Estimated by a model fitted to DFT

With ML-estimated hybrid DFT (HSE06), we obtain for Zr migration by the vacancy mechanism in GaSb [F-43m] (zinc-blende, on Ga's site, paired with a vacancy of Ga, charge 0) a migration barrier of 1.88 eV.

Calculations on migration of the Fe<sub>Y</sub>–V<sub>Y</sub> pair in rhombohedral YOF (charge state -3) with surrogate DFT (r2SCAN) yield a migration barrier of 2.9 eV.

Calculations on interstitial tellurium diffusion in zinc-blende InP (charge state 0) with ML-estimated hybrid DFT (HSE06) yield a migration barrier of 0.95 eV.

With estimated hybrid DFT (HSE06), we obtain for interstitial lanthanum diffusion in cuprite Cu<sub>2</sub>O (charge state +3) a migration barrier of 0.72 eV.

Calculations on interstitial palladium diffusion in zinc-blende GaP (charge state 0) with ML-estimated DFT (r2SCAN) yield a migration barrier of 0.51 eV.

With surrogate DFT (r2SCAN), we obtain for migration of the Se<sub>O</sub>–V<sub>O</sub> pair in rhombohedral TaLiO<sub>3</sub> (charge state 0) a migration barrier of 3.46 eV.

Calculations on In migration by the interstitial mechanism in SiC [P63mc] (4H, charge +3) with ML-hybrid DFT (HSE06) yield a migration barrier of 2.32 eV.

Calculations on interstitial germanium diffusion in bulk 2H-WSe<sub>2</sub> (charge state +2) with ML-predicted DFT (r2SCAN) yield a migration barrier of 1.4 eV.

With ML-predicted DFT (r2SCAN), we obtain for migration of the Ge<sub>Si</sub>–V<sub>Si</sub> pair in orthorhombic NiSi a migration barrier of 1.59 eV.

With ML-predicted hybrid DFT (HSE06), we obtain for interstitial lutetium diffusion in fluorite-type CaF<sub>2</sub> (charge state +1) a migration barrier of 1.71 eV.

Calculations on Ge migration by the interstitial mechanism in ZrO2 [P42/nmc] (tetragonal, charge +4) with surrogate DFT (r2SCAN) yield a migration barrier of 2.49 eV.

With ML-estimated DFT (r2SCAN), we obtain for Ta migration by the interstitial mechanism in La2O3 [P-3m1] (hexagonal, charge +5) a migration barrier of 1.97 eV.

Calculations on interstitial manganese diffusion in α-quartz GeO<sub>2</sub> (charge state +4) with estimated DFT (r2SCAN) yield a migration barrier of 0.8 eV.

Calculations on interstitial calcium diffusion in zinc-blende CdTe (charge state +2) with ML-DFT (r2SCAN) yield a migration barrier of 0.97 eV.

Calculations on interstitial selenium diffusion in monoclinic HfO<sub>2</sub> (charge state -2) with estimated DFT (r2SCAN) yield a migration barrier of 1.95 eV.

Calculations on migration of the La<sub>Ga</sub>–V<sub>Ga</sub> pair in β-Ga<sub>2</sub>O<sub>3</sub> (charge state -3) with ML-DFT (r2SCAN) yield a migration barrier of 2.24 eV.